These calculated values have been blurred a little, so none is exact.

We report the approximate HSE06 hybrid DFT segregation energy (from the interior of Ge) for the Ge/Si(110) heterostructure with an interfacial Ge or Si atom replaced by Be (impurity sheet density 1.59×10¹⁴ cm⁻²) as about 0.22 eV.
Applied to Ta on BeTe(001) (remark: this method failed a lab check: a barrier's change between two contacts on one III–V crystal; this method failed a lab check: a barrier's change between two nitrides or other such compounds on Si or Ge), approximate r2SCAN with HSE06 band edges gives the hole barrier as about 0.2 eV.
In the approximate LDA (Quantum ESPRESSO, on a learned potential's structure) description of a Σ5(310) grain boundary in Ir with B in hole 1 and C in hole 2, the segregation energy per defect is -1.71 eV.
As for the aluminum–vacancy pair moving on the rhodium sublattice in fcc metallic rhodium, the top of the highest hop in which the guest moves with approximate r2SCAN meta-GGA comes out at 0.6 eV.
[approximate r2SCAN+rVV10] The unrelaxed work of separation for monolayer PdSe2 on NiTe2 is 0.2 J/m².
If approximate HSE06 with spin–orbit coupling is used for the interface of In0.4375Al0.375Ga0.1875As with GaAsSb (Sb fraction 0.5625) grown on InP(001), the resulting hole barrier from the first layer into the second is about -0.61 eV.
If you need the electron barrier from the first layer into the second for the interface of In0.6875Al0.125Ga0.1875P with GaAsP (P fraction 0.125) grown on AlAs(001), approximate HSE06 with spin–orbit coupling gives about -0.02 eV.
